Machine-learning estimates, not calculations

With estimated HSE06, we obtain for a complex of a single Co interstitial and the Ni-on-Al substitution at nearest-neighbour separation in wurtzite AlN a binding energy of the +1 complex of 1.81 eV.

With surrogate HSE06, we obtain for substitutional palladium neighboring a vanadium interstitial in Si-I a binding energy (positive if they attract) (Fermi level at mid-gap) of 1.26 eV.

With surrogate HSE06, we obtain for one H atom in an interstitial position as a nearest neighbour of one Be atom in an interstitial position in wurtzite ZnO a binding energy for Be_i(+2) + H_i(+1) + 2 e⁻ → Be_i–H_i(+1) of -0.27 eV.

Calculations on Mg occupying one Hf site immediately neighbouring the Ca_Hf substitutional defect in HfZrO4 (space group Pc) (an ordered alloy) with estimated HSE06 yield a neutral binding energy of 1.37 eV.

Calculations on the In_Si-Be_i pair in Si2N2O (space group Cmc21) with surrogate HSE06 yield a binding energy (positive if they attract) (In_Si(-1) + Be_i(0) → In_Si–Be_i(-1)) of 0.52 eV.

With ML-estimated HSE06, we obtain for S on N's site next to Sb on Si's site in β-Si3N4 (space group P63/m) a stabilization energy of the pair in S_N(+1) + Sb_Si(+1) → S_N–Sb_Si(+2) of -0.68 eV.

With ML-HSE06, we obtain for the Si-on-O substitution next to Mg at a site normally held by Hf in monoclinic HfO2 (space group P21/c) a binding energy (positive if they attract) (Mg_Hf(-2) + Si_O(+2) → Mg_Hf–Si_O(0)) of 2.44 eV.

With ML-HSE06, we obtain for the first-neighbour pair formed by one P atom in place of a host N atom and interstitial O in wurtzite GaN a complex binding energy with E_F at the valence band's top of 2.28 eV.